(011)-oriented AlPO4 surface (space group Fddd, no. 70) | ML-r²SCAN+rVV10 | ionization potential 8.0 eV
SiO2 (space group P2_12_12_1, no. 19), point defect H_i | an ML model of the study of a defect (r²SCAN, against HSE06's band edges) (remark: further charges may be stable) | E_f(defect) at EF = (EV + EC)/2 for the most favorable chemical potentials 1.8 eV
monolayer InSe/TaN(100) | ML-r²SCAN+rVV10 with HSE06 band edges (remark: this method failed a lab check) | Schottky barrier Φn 0.6 eV
W4ScY3N12 (space group P-1, no. 2), at 300 K | ML-r2SCAN meta-GGA | lattice thermal conductivity without isotope scattering 6 W/m-K
Cd2SeO6H2 (space group R3c, no. 161) | ML-r2SCAN meta-GGA | valence-band hole effective mass 3 m_e
amorphous In56Sb32Al12 oxide | ML-r²SCAN+rVV10 (remark: a learned potential made the glass) | formation energy per atom -1.9 eV/atom
Ba2Ge (space group Pnma, no. 62), point defect Y_Ba | ML-r²SCAN with HSE06 band edges (remark: further charges may be stable) | trap level Et − Ev (1+/0) 0.3 eV
a-(SnO2)0.542(Ga2O3)0.205(SiO2)0.253 | ML-r2SCAN meta-GGA (remark: a learned potential made the glass) | εs 11
Na(110)/GeO2(101) (rutile type) interface | ML-r²SCAN+rVV10 with HSE06 band edges | Schottky barrier Φn 0.3 eV
Mg6Zn4Si15Au5 (space group Imm2, no. 44), point defect Va_Au[0], Au-rich | ML-r2SCAN meta-GGA | ΔEf 1.2 eV
SnFe18Ge (space group I4/mmm, no. 139) | ML-r2SCAN meta-GGA | predicted band gap Eg 0.0 eV
junction between β-(In0.125Ga0.875)2O3 and β-Al1.25In0.5Ga0.25O3, strained to β-Ga2O3 (−201) | an ML model of a dielectric-dependent hybrid + SOC (remark: this method failed a lab check) | hole barrier from β-In0.25Ga1.75O3 into β-Al1.25In0.5Ga0.25O3 0.0 eV
a-Ta10Ge18As5S67 | ML-r²SCAN+D3 (remark: a learned potential made the glass) | formation energy per atom -0.4 eV/atom
GdK9Te6 (space group I4/m, no. 87) | ML-HSE06 hybrid DFT | high-frequency dielectric constant ε∞ 3.7
Mn15Cd4Rh4 (space group Cmmm), (041) surface | ML-r2SCAN meta-GGA | specific surface energy 1.5 J m-2
InVHf2Y3S5 (space group Cm, no. 8) | ML-r2SCAN meta-GGA | resistivity ρ at 300 K 87 micro-ohm cm